Machine-learning estimates, not calculations

We ran surrogate HSE06 on diffusing P interstitials [+1] in YOF (space group R-3m) (rhombohedral) and found that its migration barrier is 1.23 eV.
When K on Si's site next to Pt on Si's site in 4H-SiC is calculated with ML-predicted HSE06, the association energy for K_Si(-3) + Pt_Si(-1) → K_Si–Pt_Si(-4) is -0.6 eV.
We ran ML-predicted HSE06 on Si substituting for Ge as a nearest neighbour of Lu substituting for Ge in rutile GeO2 and found that its binding energy (positive if they attract) (Fermi level at the conduction band's bottom) is 0.11 eV.
When the Al_Zn-O_S complex in zinc-blende ZnS (space group F-43m) is calculated with ML-estimated HSE06, the binding energy in the neutral charge state is 0.2 eV.
When a complex of oxygen in an interstitial position and vanadium in an interstitial position in 2H-WSe2 is calculated with ML-predicted DFT-HSE06 (remark: shallow levels aren't counted), the transition level ε(0/2+) measured from the VBM is 0.55 eV.
We ran ML-predicted HSE06 on the Re_W-Cu_i pair in 2H-WS2 (remark: shallow levels aren't counted) and found that its +1/0 level relative to the VBM is 0.73 eV.
We ran ML-HSE06 on the Hf_Al-Fe_i pair in wurtzite AlN (space group P63mc) (remark: shallow levels aren't counted) and found that its thermodynamic +2/+1 level above the valence band is 2.55 eV.
When a complex of one Li atom in an interstitial position and the Li_Si substitutional defect at nearest-neighbour separation in α-quartz SiO2 is calculated with ML-HSE06, the complex binding energy, Li_Si(0) + Li_i(+1) → Li_Si–Li_i(+1) is 1.41 eV.
When interstitial Mn and substitutional Sc on the B site on neighbouring sites in h-BN (space group P63/mmc) is calculated with estimated HSE06, the pair binding energy (Sc_B(0) + Mn_i(+1) → Sc_B–Mn_i(+1)) is 1.22 eV.
When the F_O-Cl_i complex in alpha-Al2O3 is calculated with ML-HSE06, the E_B (neutral) is 4.75 eV.
When Te on the O site beside B substituting for Ti in anatase (TiO2) is calculated with ML-HSE06 (remark: shallow levels aren't counted), the energy of the +1/-1 transition above the valence band top is 2.31 eV.
When a single B atom replacing Mg next to one Be atom in place of a host Mg atom in rock-salt MgO is calculated with ML-predicted HSE06, the binding energy (positive if they attract) (B_Mg(+1) + Be_Mg(+1) → B_Mg–Be_Mg(+2)) is 0.69 eV.